# Neural-network predictions for known or invented materials (not first-principles results)

Within ML-r²SCAN and HSE06, Sr5Si2N6 [C2/m, No. 12] is found to have a static relative permittivity of 20.1.
Ca2La4Mg3CrGe2S12 [P1, No. 1] was studied in ML-r²SCAN+U, with HSE06's ε∞, where its static relative permittivity equals 20.9.